Estimated by a model fitted to DFT

{"compound": "fcc Cu(111)/trigonal CdAs2O6(10-11) junction", "method": "ML-predicted r²SCAN+rVV10", "remark": "this method failed a lab check: work of separation", "work of separation [J/m²]": 1.2}
{"compound": "cubic RuAl(100)/monoclinic Ni3Sn4(100) junction", "method": "ML-predicted r²SCAN+rVV10", "work of separation [J/m²]": 4}
{"compound": "Zn(0001) on top of VSi-terminated V3Si(001)", "method": "ML-predicted r²SCAN+rVV10", "remark": "this method has passed no lab check, and failed one on pairs that react", "work of separation [J/m²]": 2.7}
{"compound": "tetragonal NbAs(001)/face-centered cubic Ag(100) junction", "method": "ML-predicted r²SCAN+rVV10", "work of separation [J/m²]": 2.7}
{"compound": "Pt(001) on top of Sr-terminated SrHfO3(010)", "method": "ML-predicted r²SCAN+rVV10", "remark": "this method failed a lab check: a work of adhesion's change between two substrates", "work of separation [J/m²]": 1.5}
{"compound": "P63/mmc Sr(0001) on R-3 MnTiO3(0001)", "method": "ML-predicted r²SCAN+rVV10", "remark": "this method failed a lab check: work of separation", "work of separation [J/m²]": 1.7}
{"compound": "Cmcm ScSi(010) on C2/m CuAl(001)", "method": "ML-predicted r²SCAN+rVV10", "work of separation [J/m²]": 2.7}
{"compound": "Pm-3m ZrRh3(111) on P41212 SiO2(101)", "method": "ML-predicted r²SCAN+rVV10", "remark": "this method failed a lab check: work of separation", "work of separation [J/m²]": 2.8}
{"compound": "cubic ZrIr3(100)/orthorhombic Cr3C2(001) junction", "method": "ML-predicted r²SCAN+rVV10", "work of separation [J/m²]": 6.2}
{"compound": "orthorhombic ZrGe2(001)/cubic ZrB12(100) junction", "method": "ML-predicted r²SCAN+rVV10", "work of separation [J/m²]": 2.3}
{"compound": "palmierite-type Sr3V2O8(01-12)/tetragonal Ag4SiO4(101) junction", "method": "ML-predicted r²SCAN+rVV10", "work of separation [J/m²]": 0.9}
{"compound": "Ccce AuSn4(001) on Pm-3m LaSn3(111)", "method": "ML-predicted r²SCAN+rVV10", "work of separation [J/m²]": 1.2}
{"compound": "tetragonal BaHI(001)/marcasite-type OsSb2(101) junction", "method": "ML-predicted r²SCAN+rVV10", "work of separation [J/m²]": 0.5}
{"compound": "Fm-3m AcH2(110) on Fd-3m Mg2GeO4(110)", "method": "ML-predicted r²SCAN+rVV10", "remark": "this method failed a lab check: work of separation", "work of separation [J/m²]": 2.5}
{"compound": "Sc(0001) on top of TiAl-terminated Ti3AlN(111)", "method": "ML-predicted r²SCAN+rVV10", "remark": "this method has passed no lab check, and failed one on pairs that react", "work of separation [J/m²]": 3.4}
{"compound": "orthorhombic Co2Si(100)/α-Al(111) junction", "method": "ML-predicted r²SCAN+rVV10", "work of separation [J/m²]": 4.5}
{"compound": "orthorhombic perovskite NaMgF3(010)/rhombohedral BaSnF6(10-10) junction", "method": "ML-predicted r²SCAN+rVV10", "work of separation [J/m²]": 0.6}
{"compound": "P6/mmm VB2(10-11) on P-3m1 MgCl2(0001)", "method": "ML-predicted r²SCAN+rVV10", "remark": "this method failed a lab check: work of separation", "work of separation [J/m²]": 0.3}
{"compound": "fluorite-type PrH2(111)/hexagonal Ta2AlC(0001) junction", "method": "ML-predicted r²SCAN+rVV10", "work of separation [J/m²]": 2.6}
{"compound": "NaCl-type ErAs(100)/monoclinic NdS2(100) junction", "method": "ML-predicted r²SCAN+rVV10", "remark": "this method failed a lab check: work of separation", "work of separation [J/m²]": 1.5}
{"compound": "fcc Au(100)/A15 Cr3Si(100) junction", "method": "ML-predicted r²SCAN+rVV10", "work of separation [J/m²]": 3}
{"compound": "hexagonal Sc5Ge3(10-10)/CrB-type TaB(010) junction", "method": "ML-predicted r²SCAN+rVV10", "work of separation [J/m²]": 3.9}
{"compound": "Im-3m Mo(110) on P-3m1 La2O2Se(01-11)", "method": "ML-predicted r²SCAN+rVV10", "remark": "this method failed a lab check: work of separation", "work of separation [J/m²]": 1.5}
{"compound": "Pt(001) on top of B-terminated ZrB2(0001)", "method": "ML-predicted r²SCAN+rVV10", "remark": "this method has passed no lab check, and failed one on pairs that react", "work of separation [J/m²]": 5}